V2AlC(0001) (P63/mmc) grown on Pt3Si(11-1) (C2/m), lattice match 2 was studied in ML-r2SCAN+rVV10 (remark: this method failed a lab check), where its interfacial work of separation equals 5.19 J/m2.
Within ML-r2SCAN and r2SCAN+rVV10, trigonal BiSb2AsS6 in P3 is found to have a static dielectric constant ε0 of 39.9.
Within ML-r2SCAN on a learned potential's paths, Se diffusing interstitially in cubic Rh2NiSe4 in Fd-3m (path: the easiest) is found to have a diffusion barrier of 0.37 eV.
Within ML-r2SCAN+rVV10, amorphous Sb16Al14Se70 (remark: a learned potential made the glass) is found to have a formation energy relative to the pure elements of -0.33 eV atom⁻¹.
Within ML-r²SCAN, the (111) orthorhombic Al2SiO5 surface in Pnma is found to have an ionisation energy of 7.52 eV.
triclinic VCu2O3 in P-1 was studied in ML-HSE06, where its high-frequency dielectric constant ε∞ equals 7.20.
Within ML-r2SCAN+rVV10, triclinic C6H10N4O in P-1 is found to have a hole effective mass mh* of 7.2 m_0.
Cu with Au in solid solution (850 K) was studied in ML-r²SCAN, where its free energy of grain boundary segregation equals -0.32 eV.
SrSn3O2F10 in C2/m was studied in ML-r2SCAN+rVV10, where its estimated Eg equals 3.71 eV.
Within ML-r2SCAN+rVV10 with HSE06 band edges, HfS3(001) (P21/m) on top of CsPbBr3(010) (Pnma) is found to have a valence-band edge of HfS3 above that of CsPbBr3 of -1.12 eV.
Within ML-r2SCAN with hybrid band edges, GaN covered by amorphous GeO2 (remark: a learned potential made the glass; this method failed a lab check) is found to have a conduction-band edge of GeO2 above that of GaN of 0.94 eV.
Within ML-r2SCAN+rVV10, the (100) monoclinic Ta2Zr surface in P21/m is found to have a work function φ of 3.52 eV.